A fitted model's guesses for known or invented materials (not simulated directly).

We ran ML-r2SCAN on monoclinic ordered Sc0.5Ga0.5N in Cc (T/K = 300) and found that its lattice thermal conductivity of a polycrystal with 100 nm grains is 15.9 W m-1 K-1.
When orthorhombic BiNa2SbP4S12 in Fdd2 (T/K = 300) is calculated with ML-r2SCAN, the lattice thermal conductivity of a polycrystal with 100 nm grains is 0.434 W m-1 K-1.
We ran ML-r2SCAN on cubic CdPbRb2F6 in Fm-3m (T/K = 300) and found that its lattice thermal conductivity of a polycrystal with 100 nm grains is 0.83 W m-1 K-1.
When Ba5Bi3F in I4/mcm (at 300 K) is calculated with ML-r2SCAN+rVV10, the lattice thermal conductivity of a polycrystal with 100 nm grains is 0.411 W m-1 K-1.
When Sr2Ag2SbP in P-6m2 (at 300 K) is calculated with ML-r2SCAN+rVV10, the lattice thermal conductivity of a polycrystal with 100 nm grains is 1.33 W m-1 K-1.
When monoclinic Tl6Ba4O13 in P21/c (T/K = 300) is calculated with ML-r2SCAN, the lattice thermal conductivity of a polycrystal with 100 nm grains is 0.99 W m-1 K-1.
We ran ML-r2SCAN+rVV10 on triclinic Y2CdSe4 in P-1 (T/K = 300) and found that its lattice thermal conductivity of a polycrystal with 100 nm grains is 1.20 W m-1 K-1.
When rhombohedral dicesium tetramolybdate in R3 (T/K = 300) is calculated with ML-r2SCAN+U, the lattice thermal conductivity of a polycrystal with 100 nm grains is 0.64 W m-1 K-1.
We ran ML-r2SCAN+rVV10 on hexagonal CsAs4O6Cl in P6/mmm (T/K = 300) and found that its lattice thermal conductivity of a polycrystal with 100 nm grains is 3.16 W m-1 K-1.
When BiTaO4 in P-1 (at 300 K) is calculated with ML-r2SCAN, the lattice thermal conductivity of a polycrystal with 100 nm grains is 1.73 W m-1 K-1.
We ran ML-r2SCAN+U on monoclinic MnBi2O4 in P21/c (T/K = 300) and found that its lattice thermal conductivity of a polycrystal with 100 nm grains is 1.28 W m-1 K-1.
We ran ML-r2SCAN on ScFeN2 in P3121 (at 300 K) and found that its lattice thermal conductivity of a polycrystal with 100 nm grains is 7.5 W m-1 K-1.
We ran ML-r2SCAN on monoclinic Cu3AgF7 in C2/c (T/K = 300) and found that its lattice thermal conductivity of a polycrystal with 100 nm grains is 1.13 W m-1 K-1.
When Zn3TeO6 in R3 (at 300 K) is calculated with ML-r2SCAN, the lattice thermal conductivity of a polycrystal with 100 nm grains is 2.57 W m-1 K-1.
We ran ML-r2SCAN+U on monoclinic NiCuSi2O6 in C2/c (T/K = 300) and found that its lattice thermal conductivity of a polycrystal with 100 nm grains is 5.2 W m-1 K-1.
We ran ML-r2SCAN on cuspidine-type Ga2Gd4O9 (T/K = 300) and found that its lattice thermal conductivity of a polycrystal with 100 nm grains is 1.68 W m-1 K-1.
We ran ML-r2SCAN+U on trigonal IrCoLaO6 in P312 (T/K = 300) and found that its lattice thermal conductivity of a polycrystal with 100 nm grains is 4.3 W m-1 K-1.
When La2TlSbO7 in Imma (at 300 K) is calculated with ML-r2SCAN, the lattice thermal conductivity of a polycrystal with 100 nm grains is 2.46 W m-1 K-1.
When tetragonal SnHgMg2Se4 in I-42m (T/K = 300) is calculated with ML-r2SCAN, the lattice thermal conductivity of a polycrystal with 100 nm grains is 0.78 W m-1 K-1.
When tetragonal HfCu4Se4 in I-42m (T/K = 300) is calculated with ML-r2SCAN+rVV10, the lattice thermal conductivity of a polycrystal with 100 nm grains is 1.30 W m-1 K-1.
When PrYZn2As2O2 in P4mm (at 300 K) is calculated with ML-r2SCAN, the lattice thermal conductivity of a polycrystal with 100 nm grains is 3.74 W m-1 K-1.
We ran ML-r2SCAN on trigonal Y10PC6N in P3 (T/K = 300) and found that its lattice thermal conductivity of a polycrystal with 100 nm grains is 2.37 W m-1 K-1.
We ran ML-r2SCAN+rVV10 on hexagonal MnLi6Se4 in P63mc (T/K = 300) and found that its lattice thermal conductivity of a polycrystal with 100 nm grains is 1.65 W m-1 K-1.
We ran ML-r2SCAN+rVV10 on BaAu2GeTe3S in P1 (at 300 K) and found that its lattice thermal conductivity of a polycrystal with 100 nm grains is 0.49 W m-1 K-1.
We ran ML-r2SCAN on monoclinic BNbO4 in C2/c (T/K = 300) and found that its lattice thermal conductivity of a polycrystal with 100 nm grains is 7.4 W m-1 K-1.
When tetragonal Be2CaN2 in I4/mcm (T/K = 300) is calculated with ML-r2SCAN, the lattice thermal conductivity of a polycrystal with 100 nm grains is 13.1 W m-1 K-1.
We ran ML-r2SCAN+rVV10 on tetragonal ordered InSb0.5P0.5 in P-4m2 (T/K = 300) and found that its lattice thermal conductivity of a polycrystal with 100 nm grains is 5.4 W m-1 K-1.
We ran ML-r2SCAN on HfZrSn2O8 in I-4m2 (at 300 K) and found that its lattice thermal conductivity of a polycrystal with 100 nm grains is 7.6 W m-1 K-1.
When orthorhombic GaBiMg2S5 in Cmc21 (T/K = 300) is calculated with ML-r2SCAN+rVV10, the lattice thermal conductivity of a polycrystal with 100 nm grains is 1.51 W m-1 K-1.
When NaErS2 in R-3m (at 300 K) is calculated with ML-r2SCAN, the lattice thermal conductivity of a polycrystal with 100 nm grains is 3.29 W m-1 K-1.
When cubic Mn2Pa2Na4S9 in Fm-3m (T/K = 300) is calculated with ML-r2SCAN+rVV10, the lattice thermal conductivity of a polycrystal with 100 nm grains is 1.20 W m-1 K-1.
We ran ML-r2SCAN on tetragonal GeTi3O8 in I-42m (T/K = 300) and found that its lattice thermal conductivity of a polycrystal with 100 nm grains is 4.4 W m-1 K-1.